Formula & Theory & Remark & Result \\
\hline
interface of InAs$_{0.9375}$Sb$_{0.0625}$ with Hg$_{0.5}$Zn$_{0.5}$Te (substrate: GaSb(001)) & ML-HSE06 + spin-orbit coupling & this method failed a lab check & electron barrier from InAs$_{0.9375}$Sb$_{0.0625}$ into Hg$_{0.5}$Zn$_{0.5}$Te 0.73 eV \\
interface of CdS$_{0.3125}$Se$_{0.6875}$ with InAs$_{0.875}$Sb$_{0.125}$ (substrate: GaSb(110)) & ML-HSE06 + spin-orbit coupling & this method failed a lab check & electron barrier from CdS$_{0.3125}$Se$_{0.6875}$ into InAs$_{0.875}$Sb$_{0.125}$ -0.26 eV \\
interface of GaAs with ZnSe$_{0.5}$Te$_{0.5}$ (substrate: GaSb(001)) & ML-HSE06 + spin-orbit coupling & this method failed a lab check & electron barrier from GaAs into ZnSe$_{0.5}$Te$_{0.5}$ 0.84 eV \\
interface of Zn$_{0.5625}$Cd$_{0.0625}$Mg$_{0.375}$S$_{0.125}$Te$_{0.875}$ with In$_{0.9375}$Al$_{0.0625}$As$_{0.9375}$Sb$_{0.0625}$ (substrate: GaAs(001)) & ML-HSE06 + spin-orbit coupling & this method failed a lab check & electron barrier from Zn$_{0.5625}$Cd$_{0.0625}$Mg$_{0.375}$S$_{0.125}$Te$_{0.875}$ into In$_{0.9375}$Al$_{0.0625}$As$_{0.9375}$Sb$_{0.0625}$ -0.96 eV \\